formula; theory; electron barrier [eV]
Au(111) on NaCl(001) (rock salt structure); ML-r²SCAN+rVV10 with HSE06 band edges; 3.72
In (101) coating on ScPO4 (100); ML-r²SCAN+rVV10 with HSE06 band edges; 1.70
Al (001) coating on CaO (110); ML-r²SCAN+rVV10 with HSE06 band edges; 1.25
Ir (001) coating on Ta2O5 (110); ML-r²SCAN+rVV10 with HSE06 band edges; 2.11
Ir (111) coating on CaTiO3 (001); ML-r²SCAN+rVV10 with HSE06 band edges; 0.57
Pt (111) coating on YF3 (111); ML-r²SCAN+rVV10 with HSE06 band edges; 5.29
Ni (111) coating on MoO3 (100); ML-r²SCAN+rVV10 with HSE06 band edges; 0.36
TiN (001) coating on SrO (001); ML-r²SCAN+rVV10 with HSE06 band edges; 1.39
Al (001) coating on K-terminated KMgF3 (001); ML-r²SCAN+rVV10 with HSE06 band edges; 4.42
CoAl (110) coating on LaScO3 (010); ML-r²SCAN+rVV10 with HSE06 band edges; 2.92
CuZn(110) on BiOCl(001) (matlockite structure); ML-r²SCAN+rVV10 with HSE06 band edges; 0.16
Ag (111) coating on ZnTiO3 (0001); ML-r²SCAN+rVV10 with HSE06 band edges; 2.24
W(110) on ZnTiO3(10−14) (ilmenite structure); ML-r²SCAN+rVV10 with HSE06 band edges; 1.16
Cu(111) on CaWO4(001) (scheelite structure); ML-r²SCAN+rVV10 with HSE06 band edges; 1.21
AgMg (110) coating on MgO (001); ML-r²SCAN+rVV10 with HSE06 band edges; 3.08
Ni (001) coating on Mg-terminated KMgF3 (001); ML-r²SCAN+rVV10 with HSE06 band edges; 4.47
Pd (001) coating on KCl (110); ML-r²SCAN+rVV10 with HSE06 band edges; 2.85
Ir(001) on GaPO4(01−12) (berlinite structure); ML-r²SCAN+rVV10 with HSE06 band edges; 2.81
AgMg (110) coating on Nb2O5 (111); ML-r²SCAN+rVV10 with HSE06 band edges; 0.35
Re(0001) on LaOBr(001) (matlockite structure); ML-r²SCAN+rVV10 with HSE06 band edges; 1.42
Ru (0001) coating on Ta2O5 (100); ML-r²SCAN+rVV10 with HSE06 band edges; 1.21
Au (001) coating on BaF2 (110); ML-r²SCAN+rVV10 with HSE06 band edges; 4.90
Ir (001) coating on KBr (110); ML-r²SCAN+rVV10 with HSE06 band edges; 2.47
RuAl(110) on GeO2(110) (rutile structure); ML-r²SCAN+rVV10 with HSE06 band edges; 0.80
Zn(0001) on NaCl(110) (rock salt structure); ML-r²SCAN+rVV10 with HSE06 band edges; 2.83
Ir (111) coating on Li2O (110); ML-r²SCAN+rVV10 with HSE06 band edges; 4.06
Re(0001) on ZnO(10−10) (wurtzite structure); ML-r²SCAN+rVV10 with HSE06 band edges; 0.03
Ag (001) coating on CaWO4 (001); ML-r²SCAN+rVV10 with HSE06 band edges; 0.98
Au (001) coating on LaAlO3 (10−14); ML-r²SCAN+rVV10 with HSE06 band edges; 2.06
Cu(111) on Al2SiO5(101) (andalusite structure); ML-r²SCAN+rVV10 with HSE06 band edges; 2.87
La(111) on AlN(10−10) (wurtzite structure); ML-r²SCAN+rVV10 with HSE06 band edges; 2.48
Pb (001) coating on Sn-terminated SrSnO3 (010); ML-r²SCAN+rVV10 with HSE06 band edges; 0.69